Task: estimate the ML-r2SCAN result for B2Ge2O7(10-1) [C2/c].
Answer: ionization energy 8.2 eV

Task: estimate the ML-r²SCAN+rVV10 result for InHg2RbS4(101) [I222].
Answer: ionization energy 5.5 eV

Task: estimate the ML-r²SCAN+U+rVV10 result for BiCeRb3Fr3F12(201) [P42/mmc].
Answer: ionization energy 2.7 eV

Task: estimate the ML-r2SCAN result for MoHgO4(111) [C2/c].
Answer: ionization energy 7.7 eV

Q: What does ML-r2SCAN give for the (010) surface of CsTmCdSe3 [Cmcm] (remark: 4f levels left out)?
A: The ionization energy is 3.0 eV.

Q: What does ML-r2SCAN give for PtBa2O4(001) [Pbca]?
A: The ionization energy is 2.5 eV.

Q: What does ML-r2SCAN give for the (11-23) surface of Ba2Zr7O16 [R-3]?
A: The ionization energy is 6.3 eV.

Q: What does ML-r2SCAN give for LuCuS2(01-12) [R-3m]?
A: The ionization energy is 5.5 eV.

Q: What does ML-r2SCAN give for the (100) surface of RaLaCuO2(BO3) [P4bm]?
A: The ionization energy is 5.4 eV.

Task: estimate the ML-r2SCAN result for CsBr(110) [Pm-3m].
Answer: ionization energy 5.6 eV

Q: What does ML-r²SCAN+rVV10 give for the (10-14) surface of CsPO3 [R-3c]?
A: The ionization energy is 6.1 eV.

Q: What does ML-r²SCAN+rVV10 give for BaB2O4(010) [Aea2]?
A: The ionization energy is 5.8 eV.

Q: What does ML-r²SCAN+D4 give for W3ZrTl2O12(130) [C2]?
A: The ionization energy is 6.9 eV.

Task: estimate the ML-r2SCAN result for Li2Te2O5(010) [Pbcn].
Answer: ionization energy 6.3 eV

Q: What does ML-r2SCAN give for SrO(110) [I41md]?
A: The ionization energy is 3.4 eV.

Q: What does ML-r²SCAN+D4 give for Cd2GeTe4(101) [I-4]?
A: The ionization energy is 5.3 eV.

Task: estimate the ML-r2SCAN result for SiAs2O7(100) [Pa-3].
Answer: ionization energy 9.0 eV

Q: What does ML-r2SCAN give for Li2Al7Si2Bi3O20(010) [Pc]?
A: The ionization energy is 6.3 eV.

Q: What does ML-r²SCAN+U give for the (013) surface of FeVO2(OH)2 [Pm]?
A: The ionization energy is 4.4 eV.

Task: estimate the ML-r2SCAN result for Sn8PdZn15O32(010) [P-1].
Answer: ionization energy 5.2 eV

Q: What does ML-r²SCAN+D4 give for OsNa2K3O6(10-1) [C2/m]?
A: The ionization energy is 2.6 eV.

Q: What does ML-r2SCAN give for MgSiP2(010) [Pna21]?
A: The ionization energy is 5.7 eV.

Task: estimate the ML-r2SCAN result for WZn2MgN4(001) [I-42m].
Answer: ionization energy 5.0 eV

Task: estimate the ML-r²SCAN+U+rVV10 result for PbRu2ZrO8(010) [Pbcm].
Answer: ionization energy 5.7 eV

Q: What does ML-r²SCAN+rVV10 give for W3Mg2O8(10-10) [P63mc]?
A: The ionization energy is 5.0 eV.

Task: estimate the ML-r2SCAN result for TaZrN3(111) [Pba2].
Answer: ionization energy 5.6 eV

Q: What does ML-r²SCAN+U+rVV10 give for the (112) surface of La2CrSbO7 [Imma]?
A: The ionization energy is 4.9 eV.

Q: What does ML-r²SCAN+rVV10 give for InSb2Se4Br(20-1) [C2/m]?
A: The ionization energy is 5.8 eV.

Q: What does ML-r2SCAN give for SbAsTe2S(11-20) [R3m]?
A: The ionization energy is 5.1 eV.

Q: What does ML-r2SCAN give for the (0001) surface of Ba2ZnF6 [P-3m1]?
A: The ionization energy is 6.8 eV.

Task: estimate the ML-r²SCAN+rVV10 result for MgGeN2(11-21) [P63/m].
Answer: ionization energy 4.9 eV

Task: estimate the ML-r²SCAN+rVV10 result for the (001) surface of Hg3SrS4 [I-42m].
Answer: ionization energy 6.0 eV